Calculated results with some random noise added

compound	space group	system	method	remark	result
baddeleyite (ZrO2)	-	Cl at a site normally held by O immediately neighbouring Y at a site normally held by Zr	approximate HSE06	-	defect-pair binding energy for Cl_O(0) + Y_Zr(-1) → Cl_O–Y_Zr(-1) 0.33 eV
α-quartz SiO2	P3221	C on O's site next to C on Si's site	approximate HSE06	-	binding energy (positive if they attract) (C_O(+2) + C_Si(0) → C_O–C_Si(+2)) 3.85 eV
monoclinic HfO2	P21/c	nearest-neighbor pair of a vacancy on the O site and Sr at a Hf site	approximate HSE06	the host may rearrange around Sr_Hf–v_O(+2); a lower state of Sr_Hf–v_O(+2) may be missing; the host may rearrange around Sr_Hf(0)	charge-conserving binding energy for Sr_Hf(0) + v_O(+2) → Sr_Hf–v_O(+2) 1.1 eV
rhombohedral perovskite LaAlO3	-	Hf_Al-V_O complex	approximate HSE06	-	binding energy (positive if they attract) (between neutral defects) 0.62 eV
rock-salt MgO	-	nitrogen substituting for oxygen next to a V_Mg vacancy	approximate HSE06	N_O–v_Mg can rearrange into a lower defect	binding energy for N_O(+1) + v_Mg(0) → N_O–v_Mg(+1) 3.44 eV
bixbyite In2O3	Ia-3	Zr on the In sublattice as a nearest neighbour of a vacant In site	approximate HSE06	-	charge-conserving binding energy for Zr_In(+1) + v_In(-3) → Zr_In–v_In(-2) 1.26 eV
zircon-type ZrSiO4	-	V_Zr-H_i pair	approximate HSE06	v_Zr(-4) may not be converged	binding energy for v_Zr(-4) + H_i(+1) → v_Zr–H_i(-3) 3.39 eV
diamond-cubic Ge	-	Ga_Ge substitutional defect in the first coordination shell of substitutional S on the Ge site	approximate HSE06	-	binding energy when E_F lies at the valence band's top 0.79 eV
zinc-blende SiGe	F-43m	complex of As substituting for Si and substitutional Sb on the Si sublattice, an ordered alloy	approximate HSE06	-	binding energy (positive if they attract) (As_Si(+1) + Sb_Si(+1) + e⁻ → As_Si–Sb_Si(+1)) -0.33 eV
wurtzite GaN	-	sulfur replacing a nitrogen atom paired with an extra, interstitial nitrogen atom	approximate HSE06	-	association energy for S_N(+1) + N_i(0) → S_N–N_i(+1) -1.2 eV
α-Al2O3	-	Si on Al's site next to Zn on Al's site	approximate HSE06	some electrons of Si_Al–Zn_Al(-4) may be the host's own; Si_Al–Zn_Al(-4) may not be converged; some electrons of Si_Al(-3) may be the host's own	binding energy (positive if they attract) (Si_Al(-3) + Zn_Al(-1) → Si_Al–Zn_Al(-4)) -0.83 eV
diamond	-	O_C-Sn_C complex	approximate HSE06	-	reaction energy gain for O_C(+2) + Sn_C(0) → O_C–Sn_C(+2) 2.8 eV
CaF2	Fm-3m	1NN complex of the H_i defect with the Y-on-Ca substitution	approximate HSE06	the host may rearrange around Y_Ca–H_i(-1)	binding energy (positive if they attract) (Y_Ca(0) + H_i(-1) → Y_Ca–H_i(-1)) 0.68 eV
Hf0.5Zr0.5O2 in hafnia's polar orthorhombic form, with Hf and Zr in alternate (001) planes	-	F_O-W_Hf pair	approximate HSE06	some electrons of F_O–W_Hf(-2) may be the host's own; some electrons of W_Hf(-3) may be the host's own	reaction energy gain for F_O(+1) + W_Hf(-3) → F_O–W_Hf(-2) 0.58 eV
zinc-blende GaP	-	vacant Ga site beside Cd at a Ga site	approximate HSE06	Cd_Ga–v_Ga(0) can rearrange into a lower defect; the host may rearrange around Cd_Ga–v_Ga(0); Cd_Ga–v_Ga can rearrange into a lower defect; v_Ga can rearrange into a lower defect	binding energy of the 0 complex 1.68 eV
zinc-blende GaAs	-	As_Ga-Cu_Ga pair	approximate HSE06	-	binding energy, neutral complex from neutral partners 1.76 eV
β-Ga2O3	-	Ti-on-Ga substitution directly beside the F-on-O substitution	approximate HSE06	-	pair binding energy (F_O(+1) + Ti_Ga(0) → F_O–Ti_Ga(+1)) -0.22 eV
zinc-blende AlAs	-	Si on Al's site next to a vacancy of As	approximate HSE06	Si_Al–v_As can rearrange into a lower defect	binding energy (Fermi level at mid-gap) 0.15 eV
litharge-type SnO	-	nearest-neighbour configuration of F substituting for O and Na occupying one Sn site	approximate HSE06	-	binding energy in the neutral charge state 1.2 eV
wurtzite AlN	-	Be_Al-C_N complex	approximate HSE06	-	energy gain upon Be_Al(-1) + C_N(0) → Be_Al–C_N(-1) 0.1 eV
cubic Sc2O3	-	interstitial H beside N substituting for O	approximate HSE06	-	binding energy associated with N_O(-1) + H_i(+1) → N_O–H_i(0) 1.84 eV
orthorhombic Si2N2O	-	N on O's site next to interstitial H	approximate HSE06	-	binding energy (positive if they attract) (Fermi level at the valence band's top) 0.31 eV
CuAu-I ordered InGaAs2	P-4m2	S_As-H_i complex, an ordered alloy	approximate HSE06	-	pair binding energy at total charge +2 -0.24 eV
InGaZnO4	P2/m	nearest-neighbor pair of F in place of one O atom and Al on the Ga site, an ordered alloy	approximate HSE06	-	pair binding energy at total charge +1 0.04 eV